Machine-learning estimates (not calculations)

| compound | space group | case | method | remark | ionization energy [eV] |
|---|---|---|---|---|---|
| Tl3Ca2UTe6 | C2/m | (100) surface, from the bulk band edges | ML-r²SCAN+rVV10 | - | 4.6 |
| H17C20BrN4O6(100) | P21/c, no. 14 | from the bulk band edges | ML-HSE06 | - | 6.0 |
| Ru2PtBa6O12Cl2(0001) | P-3m1, no. 164 | from the bulk band edges | ML-r2SCAN | - | 4.5 |
| Co8Cr4Rb2O19(100) | Cmmm, no. 65 | from the bulk band edges | ML-HSE06 | - | 4.6 |
| FrBrF(101) | I4/mmm, no. 139 | from the bulk band edges | ML-HSE06 | - | 6.2 |
| SmRhF6 | R-3 | (10-14) surface, from the bulk band edges | ML-HSE06 | 4f levels left out | 8.3 |
| Nb2CoCa3O9(10-12) | P-3m1, no. 164 | from the bulk band edges | ML-r²SCAN+U | - | 5.6 |
| Ba15Y3Cl4F35 | P1 | (001) surface, from the bulk band edges | ML-r2SCAN | - | 6.4 |
| Bi2La4Se9(001) | Pnma, no. 62 | from the bulk band edges | ML-r²SCAN+rVV10 | - | 5.1 |
| ordered Al0.5Ga0.5P(114) | P-4m2, no. 115 | from the bulk band edges | ML-r2SCAN | - | 5.7 |
| SnBaO3(112) | Pnma, no. 62 | from the bulk band edges | ML-HSE06 | - | 7.2 |
| C12H6F2N2O2(1-13) | P-1, no. 2 | from the bulk band edges | ML-r2SCAN | - | 6.0 |
| GaInMgS4(110) | P4122, no. 91 | from the bulk band edges | ML-r2SCAN | - | 6.6 |
| MgAgF3(101) | Pnma, no. 62 | from the bulk band edges | ML-r²SCAN+rVV10 | - | 6.6 |
| Gd2Ba3S6(100) | C2/m, no. 12 | from the bulk band edges | ML-r2SCAN | - | 4.8 |
| LiTl2CrF6 | Fm-3m | (311) surface, from the bulk band edges | ML-r²SCAN+U | - | 6.2 |
| BaSrZnWO6 | I-42m | (102) surface, from the bulk band edges | ML-HSE06 | - | 6.5 |
| MgCa2BaSi2O8(01-11) | P-3, no. 147 | from the bulk band edges | ML-r2SCAN | - | 5.2 |
| Eu2TiO5 | Cmcm | (001) surface, from the bulk band edges | ML-r²SCAN+U | - | 4.8 |
| Cu5Cr2O18P4(110) | C2, no. 5 | from the bulk band edges | ML-HSE06 | - | 7.7 |
| BeY6I12(001) | Pm, no. 6 | from the bulk band edges | ML-r2SCAN | - | 4.0 |
| SrRb2Sb4O12(11-23) | R-3, no. 148 | from the bulk band edges | ML-r2SCAN | - | 6.9 |
| AuCs2Sb(110) | Cmcm, no. 63 | from the bulk band edges | ML-r²SCAN+rVV10 | - | 2.1 |
| CaSi2P2(10-11) | P3221, no. 154 | from the bulk band edges | ML-r2SCAN | - | 4.4 |